Estimated by a model fitted to DFT

ML-estimated r2SCAN+rVV10 predicts that cubic ThN(111)/cubic NdMg2(111) has a separation work of 2.71 J m-2.
ML-estimated r2SCAN+rVV10 predicts that cubic CoSi2(111)/rhombohedral BaSnF6(01-12) (remark: this method failed a lab check: work of separation) has a separation work of 0.57 J m-2.
ML-estimated r2SCAN+rVV10 gives cubic LaSn3(110)/tetragonal CuInS2(110) (remark: this method failed a lab check: work of separation) a separation work of 1.09 J m-2.
ML-estimated r2SCAN+rVV10 gives Rh(111) on a PdSi(011) substrate (remark: this method has passed no lab check, and failed one on pairs that react) an ideal work of separation (W_sep) of 3.92 J m-2.
ML-estimated r2SCAN+rVV10 predicts that R-3m Bi(01-12) on Pm-3m TaIr3(110) has a separation work of 3.11 J m-2.
ML-estimated r2SCAN+rVV10 gives hexagonal ScB2(11-20)/orthorhombic NiSi(111) a separation work of 3.9 J m-2.
ML-estimated r2SCAN+rVV10 gives Pnma BaBr2(101) on P21/c HfO2(10-1) a separation work of 0.75 J m-2.
ML-estimated r2SCAN+rVV10 gives hexagonal LaCu2(0001)/monoclinic NbTe2(20-1) a separation work of 1.67 J m-2.
ML-estimated r2SCAN+rVV10 predicts that cubic Au(111)/cubic Po(100) has a separation work of 1.13 J m-2.
ML-estimated r2SCAN+rVV10 predicts that monoclinic Nb2Se3(10-1)/cubic Th(100) has a separation work of 1.81 J m-2.
ML-estimated r2SCAN+rVV10 gives hexagonal Ho(10-10)/tetragonal Y2BiO2(101) a separation work of 2.22 J m-2.
ML-estimated r2SCAN+rVV10 gives rhombohedral Al4C3(0001)/orthorhombic Au2O3(100) a separation work of 2.26 J m-2.
ML-estimated r2SCAN+rVV10 gives orthorhombic Ca2SnO4(010)/cubic TiNiSn(110) a separation work of 2.57 J m-2.
ML-estimated r2SCAN+rVV10 predicts that cubic LaCd(111)/tetragonal In(101) has a separation work of 1.79 J m-2.
ML-estimated r2SCAN+rVV10 predicts that tetragonal TeO2(101)/rhombohedral Fe2O3(0001) has a separation work of 1.21 J m-2.
ML-estimated r2SCAN+rVV10 gives trigonal Ta2C(0001)/cubic KMgF3(100) (remark: this method failed a lab check: work of separation) a separation work of 0.91 J m-2.
ML-estimated r2SCAN+rVV10 predicts that cubic LaSn3(111)/tetragonal Pd4S(100) has a separation work of 2.98 J m-2.
ML-estimated r2SCAN+rVV10 gives cubic Bi2Ru2O7(111)/cubic MgS(100) (remark: this method failed a lab check: work of separation) a separation work of 0.89 J m-2.
ML-estimated r2SCAN+rVV10 predicts that W(110) (Im-3m)/orthorhombic BiF3(101) (remark: this method failed a lab check: work of separation) has a separation work of 1.4 J m-2.
ML-estimated r2SCAN+rVV10 predicts that cubic Mo(110)/monoclinic GdTaO4(010) (remark: this method failed a lab check: work of separation) has a separation work of 1.58 J m-2.
ML-estimated r2SCAN+rVV10 predicts that cubic TiRu(111)/hexagonal Pm(0001) has a separation work of 3.57 J m-2.
ML-estimated r2SCAN+rVV10 gives Fd-3m LaRh2(111) on R-3c Ni3C(10-14) a separation work of 3.31 J m-2.
ML-estimated r2SCAN+rVV10 gives cubic Co2FeSi(110)/orthorhombic CaAg(001) a separation work of 2.36 J m-2.
ML-estimated r2SCAN+rVV10 gives cubic CsPbF3(110)/cubic InSb(110) a separation work of 0.64 J m-2.